These calculated values have been blurred a little, so none is exact.

For Mo migration by the interstitial mechanism in GaN (P63mc, wurtzite, charge +2, unpaired electrons: 2), the migration barrier in the (0 0 1) plane expected from approximate HSE06 is about 1.22 eV.
The value we adopt for the approximate HSE06 with spin–orbit coupling energy of segregation from the bulk of C for Si in plane 3 (site 1, with 2 Ge and 2 Si as neighbours) at a contact of amorphous Ti0.62(Si,Ge)0.38 on Si0.5Ge0.5, sample 1 is about 0.2 eV.
The approximate HSE06 result for the segregation energy from bulk GaAs of B incorporated on Al or Ga sites at the AlAs/GaAs(001) heterojunction interface (at a coverage of 1.56 × 10¹⁴ atoms cm⁻²) is 0.08 eV.
For the Ga–vacancy pair moving on the Ge sublattice in Ge (doubly negative, unpaired electrons: 1) (remark: The final single points moved r2SCAN's barrier by -0.14 eV, so it depends on the k-points, or on which electronic state a run finds; At the lowest form or the saddle a carrier is only weakly bound, and spreads over much of the supercell; The program warned of excitonic_instability at the lowest form or on the highest hop, so an electronic state may not be the lowest), the energy at the top of the highest solute-atom jump expected from approximate r2SCAN is about 0.06 eV.
For Al_Si at the GaP/Si(001) heterointerface (at a coverage of 1.69 × 10¹⁴ atoms cm⁻²), the segregation energy relative to bulk silicon at the approximate r2SCAN level of theory is -1.08 eV.
The table lists the approximate HSE06 with spin–orbit coupling change in electron barrier height (ΔΦB,n) for B-doped a-Ti0.50Si0.50/Si contact sample 7 (dopant on Si site 3, layer 1, coordination: 4 Ti + 2 Si) as 0.05 eV.
Property: hole barrier from ScNbO4 into HfO2; system: ScNbO4(11-1) [P2/c]/HfO2(11-1) [P2_1/c]; approximate r2SCAN+rVV10 with HSE06 band edges value: -0.31 eV.
Approximate HSE06 puts the binding energy Eb (neutral defects, energy cost of separating the pair) for a Ti substitutional on Al adjacent to a Zr substitutional on Al (Ti_Al–Zr_Al) in AlN at about 0.34 eV.
According to approximate dielectric-dependent hybrid with spin–orbit coupling, the hole barrier from KTa0.25Nb0.75O3 into LaGa0.5Sc0.5O3 for the KTa0.25Nb0.75O3/LaGa0.5Sc0.5O3 interface, coherently strained to (001)-oriented KTa0.25Nb0.75O3 equals 0.40 eV.
For the segregation energy from bulk Si0.5Ge0.5 of Si0.5Ge0.5 on (110) Si with Bi substitution for either Ge or Si at the interface (at a coverage of 0.6 × 10¹⁴ atoms cm⁻²) (remark: the alloy is an ordered stand-in), approximate r2SCAN yields about 0.0 eV.
[approximate r2SCAN+rVV10] The work of interfacial separation for P63/mmc Mo2GaC(0001) on P21/c La2Si2O7(001) (remark: this method failed a lab check: work of separation) is about 1.60 J/m^2.
The approximate r2SCAN+rVV10 with HSE06 band edges hole barrier from CdTe into LaFeO3 for CdTe(110) [F-43m]/LaFeO3(100) [Pnma] is about 1.3 eV.
When HgIn(11-20) [R-3m]/CdS(100) [F-43m] (remark: this method failed a lab check: a barrier's change between two metals on one substrate) is treated with approximate r2SCAN+rVV10 with HSE06 band edges, the Schottky barrier Φn is about 0.48 eV.
According to approximate r2SCAN, the upper limit on E_mig for 3D diffusion for As migration by the interstitial mechanism in CaF2 (Fm-3m, fluorite-type, charge -1) equals 1.1 eV.
For the binding energy Eb ((Si_Hf-V_Hf)⁴⁻ formed from Si_Hf⁰ + V_Hf⁴⁻, energy cost of separating the pair) of a Si substitutional on Hf adjacent to the Hf vacancy (Si_Hf–V_Hf) in ferroelectric orthorhombic HfO2 (remark: Si_Hf–v_Hf(-4) may not be converged; v_Hf(-4) may not be converged; v_Hf can rearrange into a lower defect), approximate HSE06 yields about 1.64 eV.
If approximate r2SCAN+rVV10 with HSE06 band edges is used for Fe(110) on Al2O3(0001) (corundum structure), the resulting Schottky barrier Φn is 3.86 eV.
